# Predictions of a model fitted to DFT for possibly hypothetical materials (not calculations)

We ran ML-r2SCAN with HSE06's shift on glassy As24Ge16S60 (remark: a learned potential made the glass; this method failed a lab check) and found that its estimated Tauc-plot optical bandgap is 2.23 eV.
When glassy 74.2HfO2–25.8Nb2O5 (mol%) is calculated with ML-r2SCAN with HSE06's shift (remark: a learned potential made the glass; this method failed a lab check), the estimated Tauc-plot optical bandgap is 4.32 eV.
We ran ML-r2SCAN with HSE06's shift on glassy B0.4Si0.3Ca0.3O0.879N0.414 (remark: a learned potential made the glass; this method failed a lab check) and found that its estimated Tauc-plot optical bandgap is 5.26 eV.
We ran ML-r2SCAN with HSE06's shift on a-Ti-La-Ta-O-N (cation ratio Ti:La:Ta = 47:29:24, N/(N+O) = 0.32) (remark: a learned potential made the glass; this method failed a lab check) and found that its estimated Tauc-plot optical bandgap is 3.39 eV.
When glassy 54.9Al2O3–14.2B2O3–23SiO2–8Na2O (mol%) is calculated with ML-r2SCAN with HSE06's shift (remark: a learned potential made the glass; this method failed a lab check), the estimated Tauc-plot optical bandgap is 6.02 eV.
When amorphous Sb21Ge15Se3S61 is calculated with ML-r2SCAN with HSE06's shift (remark: a learned potential made the glass; this method failed a lab check), the estimated Tauc-plot optical bandgap is 2.17 eV.
When glassy 66.7Y2O3–33.3SiO2 (mol%) is calculated with ML-r2SCAN with HSE06's shift (remark: a learned potential made the glass; this method failed a lab check), the estimated Tauc-plot optical bandgap is 5.60 eV.
When glassy As13Ge16Te71 is calculated with ML-r2SCAN with HSE06's shift (remark: a learned potential made the glass; this method failed a lab check), the estimated Tauc-plot optical bandgap is 0.64 eV.
When glassy 46.5CaO–37.2SiO2–16.3B2O3 (mol%) is calculated with ML-r2SCAN with HSE06's shift (remark: a learned potential made the glass; this method failed a lab check), the estimated Tauc-plot optical bandgap is 6.55 eV.
We ran ML-r2SCAN with HSE06's shift on amorphous Mg28Te54Se18 (remark: a learned potential made the glass; this method failed a lab check) and found that its estimated Tauc-plot optical bandgap is 1.21 eV.
When amorphous Si40C30Mg30 oxide is calculated with ML-r2SCAN with HSE06's shift (remark: a learned potential made the glass; this method failed a lab check), the estimated Tauc-plot optical bandgap is 6.44 eV.
When glassy 63.9La2O3–36.1WO3 (mol%) is calculated with ML-r2SCAN with HSE06's shift (remark: a learned potential made the glass; this method failed a lab check), the estimated Tauc-plot optical bandgap is 4.40 eV.
When glassy Ge17Te50Se33 is calculated with ML-r2SCAN with HSE06's shift (remark: a learned potential made the glass; this method failed a lab check), the estimated Tauc-plot optical bandgap is 0.88 eV.
When glassy 43.9In2O3–28.8HfO2–27.3ZrO2 (mol%) is calculated with ML-r2SCAN with HSE06's shift (remark: a learned potential made the glass; this method failed a lab check), the estimated Tauc-plot optical bandgap is 3.29 eV.
We ran ML-r2SCAN with HSE06's shift on glassy 63.1MgO–13.1B2O3–17.9SiO2–6P2O5 (mol%) (remark: a learned potential made the glass; this method failed a lab check) and found that its estimated Tauc-plot optical bandgap is 6.13 eV.
When glassy 63HfO2–19BaO–18TiO2 (mol%) is calculated with ML-r2SCAN with HSE06's shift (remark: a learned potential made the glass; this method failed a lab check), the estimated Tauc-plot optical bandgap is 4.56 eV.